Estimates for ideal, clean interfaces

film of cubic GaP(110) on orthorhombic BaBr2(101)
functional: ML-r2SCAN+rVV10
interface separation energy: 0.47 J/m²

film of spinel MgSc2S4(110) on cubic GeTe(110)
functional: ML-r2SCAN+rVV10
interface separation energy: 0.53 J/m²

R-3m Cs2O(0001) on R-3c LaAlO3(0001)
functional: ML-r2SCAN+rVV10
interface separation energy: 0.66 J/m²

film of cubic FeRh(111) on hexagonal SrCuAs(0001)
functional: ML-r2SCAN+rVV10
remark: this method failed a lab check: work of separation
interface separation energy: 2.11 J/m²

film of monoclinic Pd5B2(100) on cubic LaRh2(110)
functional: ML-r2SCAN+rVV10
interface separation energy: 3.39 J/m²

Pnnm CrB4(001) on R-3m Sr3P2O8(0001)
functional: ML-r2SCAN+rVV10
remark: this method failed a lab check: work of separation
interface separation energy: 1.16 J/m²

Tl(0001)–TiO2(101) (rutile structure) interface
functional: ML-r2SCAN+rVV10
remark: this method failed a lab check: a work of adhesion's change between two substrates
work of interfacial separation per unit area: 0.56 J/m²

P21/m Pt6Si5(001) on Imma BaAg2(011)
functional: ML-r2SCAN+rVV10
interface separation energy: 1.92 J/m²